Machine-learning estimates for possibly hypothetical materials.

Q: What does ML-r2SCAN+rVV10 give for the Ti<sub>3</sub>C<sub>2</sub>Cl<sub>2</sub>/ZrS<sub>3</sub> monolayer contact?
A: The rigid work of separation is 0.27 J/m^2.

Q: What does ML-r2SCAN+rVV10 give for the Mo(111)/SnS<sub>2</sub> monolayer contact?
A: The rigid work of separation is 7.90 J/m^2.